Calculated results with some random noise added

Formula & Case & Method & Transition level above valence band (+1/-1) [eV] \\
\hline
α-Al2O3 & substitutional germanium on the aluminum sublattice paired with an Y_Al substitution & approximate HSE06 & 5.65 \\